Surrogate-model predictions

Crystal  Functional  Remark  Work of separation [J/m²]
fcc Cu(100) grown on orthorhombic GeF₂(100)  ML-predicted r2SCAN+rVV10  this method failed a lab check: work of separation  0.7
L12-ordered CuAu₃(111) grown on orthorhombic AlGaN₂(100) [wurtzite (11-20)]  ML-predicted r2SCAN+rVV10  this method failed a lab check: work of separation  1.61
C2/m Pt3Si(10-1) on Ia-3 Pr2O3(110)  ML-predicted r2SCAN+rVV10  this method failed a lab check: work of separation  1.97
Ga₂O₃(100) (β-gallia type) covered by Li(110)  ML-predicted r2SCAN+rVV10  this method failed a lab check: a work of adhesion's change between two substrates  1.5